Compound & Space group & Case & Theory & Surface energy [J/m2] \\
\hline
Pt₄₀Fe₁₅As & P1 & (101̄) facet & ML-DFT (r2SCAN) & 1.9 \\
MgLaBaSbO₆ & P1̄ & (210) facet & ML-DFT (r2SCAN) & 1.3 \\
Re₄Ta & I4/m & (001) facet & ML-DFT (r2SCAN) & 3.4 \\
NbTiSi₂As₂ & P4mm & (112) facet & ML-DFT (r2SCAN) & 1.6 \\
ZrCa₂Na₃O₆ & C2/m & (001) facet & ML-DFT (r2SCAN) & 0.7 \\
Pd₂B & Pa3̄ & (100) facet & ML-DFT (r2SCAN) & 1.4 \\
Ag2Mg2O3 & R-3m & (21-31) surface & ML-DFT (r2SCAN) & 1.0 \\
Ni₃Si & I4/mcm & (101) facet & ML-DFT (r2SCAN) & 2.2 \\
Cr3NTe & I4/mcm & (112) surface & ML-DFT (r2SCAN) & 0.8 \\
Ga₄Zr₈CN₃ & P3̄m1 & (0001) facet & ML-DFT (r2SCAN) & 2.0 \\
AlNb₆Sb & Pm3̄ & (221) facet & ML-DFT (PBEsol) & 2.2 \\
H₆PbC₁₂SeCl₅ & C2/c & (100) facet & ML-r2SCAN+rVV10 & 0.1 \\
Ba₂Sb₂Se₅ & P2₁2₁2₁ & (011) facet & ML-DFT (r2SCAN) & 0.3 \\
ZnCo₅B₂ & I4/mcm & (111) facet & ML-DFT (r2SCAN) & 2.3 \\
Fe6MoO12 & R-3 & (10-10) surface & ML-DFT (r2SCAN) & 0.9 \\
IrWO3 & Pm-3m & (110) surface & ML-DFT (PBEsol) & 0.7 \\
La6Sn2SO & Pmmm & (112) surface & ML-DFT (r2SCAN) & 0.8 \\
NiAs₃C₄ & R3̄m & (112̄0) facet & ML-DFT (r2SCAN) & 0.6 \\
PdPt₃ & Pnma & (011) facet & ML-DFT (r2SCAN) & 1.7 \\
Cu₄InGe₂ & P4₂/mnm & (201) facet & ML-DFT (r2SCAN) & 0.9 \\
WMo7 & C2/m & (011) surface & ML-DFT (r2SCAN) & 3.3 \\
ordered In₀.₅Ga₀.₂₅Al₀.₂₅ & Cmmm & (110) facet & ML-DFT (r2SCAN) & 0.4 \\
B₂₄SbP₂₃ & P31m & (112̄0) facet & ML-r2SCAN+rVV10 & 2.0 \\
TlSr2F5 & R3m & (01-12) surface & ML-r2SCAN+rVV10 & 0.5 \\